Machine-learning estimates, not calculations

wurtzite GaN [P63mc], In on Ga's site next to interstitial Cl
functional: estimated HSE06
remark: shallow levels aren't counted
donor level (0/+) above E<sub>v</sub>: 2.3 eV

4H-silicon carbide [P6<sub>3</sub>mc, hexagonal], H–Mn defect pair (H<sub>Si</sub>–Mn<sub>i</sub>)
functional: estimated HSE06
remark: shallow levels aren't counted
double donor level (+/2+) above E<sub>v</sub>: 0.29 eV

quartz (silicon dioxide) [P3<sub>2</sub>21, trigonal], As–N defect pair (As<sub>Si</sub>–N<sub>i</sub>)
functional: ML-HSE06
remark: shallow levels aren't counted
donor level (0/+) above E<sub>v</sub>: 1.76 eV

cubic diamond (carbon), Cl–S defect pair (Cl<sub>C</sub>–S<sub>C</sub>)
functional: ML-estimated HSE06
remark: shallow levels aren't counted
donor level (0/+) above E<sub>v</sub>: 2.57 eV

diamond cubic silicon [Fd-3m, cubic], Na–Na defect pair (Na<sub>i</sub>–Na<sub>i</sub>)
functional: ML-predicted HSE06
remark: shallow levels aren't counted
transition level (0/2+) above E<sub>v</sub>: 0.98 eV

MgO (magnesia) [Fm-3m, cubic], N–C defect pair (N<sub>O</sub>–C<sub>i</sub>)
functional: ML-estimated HSE06
remark: shallow levels aren't counted
acceptor level (-/0) above E<sub>v</sub>: 4.35 eV

monoclinic gallium(III) oxide, Ta–H defect pair (Ta<sub>Ga</sub>–H<sub>i</sub>)
functional: ML-estimated HSE06
remark: shallow levels aren't counted
double donor level (+/2+) above E<sub>v</sub>: 3.34 eV

InGaZnO<sub>4</sub> (IGZO) [P2/m, monoclinic], Be–Fe defect pair (Be<sub>In</sub>–Fe<sub>In</sub>), chemically ordered alloy
functional: estimated HSE06
remark: shallow levels aren't counted
acceptor level (-/0) above E<sub>v</sub>: 1 eV

alpha-aluminum oxide [R-3c, rhombohedral], Fe–N defect pair (Fe<sub>Al</sub>–N<sub>O</sub>)
functional: estimated HSE06
remark: shallow levels aren't counted
triple donor level (2+/3+) above E<sub>v</sub>: 0.92 eV

ZnTe [F-43m], F on Te's site next to Mg on Zn's site
functional: estimated HSE06
remark: shallow levels aren't counted
transition level (-/+) above E<sub>v</sub>: 1.52 eV

wurtzite beryllia [P6<sub>3</sub>mc, hexagonal], Be vacancy next to an interstitial vanadium atom
functional: ML-HSE06
remark: shallow levels aren't counted
triple acceptor level (3-/2-) above E<sub>v</sub>: 9.15 eV

beta-Si3N4 [P63/m], Na on Si's site next to interstitial Na
functional: estimated HSE06
remark: shallow levels aren't counted
double acceptor level (2-/-) above E<sub>v</sub>: 1.96 eV

wurtzite AlN [P63mc], Mn on Al's site next to Na on Al's site
functional: ML-estimated HSE06
remark: shallow levels aren't counted
acceptor level (-/0) above E<sub>v</sub>: 1.71 eV

zinc-blende ZnS [F-43m, cubic], P–K defect pair (P<sub>S</sub>–K<sub>i</sub>)
functional: surrogate HSE06
remark: shallow levels aren't counted
double donor level (+/2+) above E<sub>v</sub>: 0.16 eV

zinc-blende indium(III) phosphide, C–Cu defect pair (C<sub>P</sub>–Cu<sub>In</sub>)
functional: surrogate HSE06
remark: shallow levels aren't counted
acceptor level (-/0) above E<sub>v</sub>: 0.24 eV

CuAu-type In<sub>0.5</sub>Ga<sub>0.5</sub>As, Mn–N defect pair (Mn<sub>In</sub>–N<sub>As</sub>), chemically ordered alloy
functional: surrogate HSE06
remark: shallow levels aren't counted
acceptor level (-/0) above E<sub>v</sub>: 0.14 eV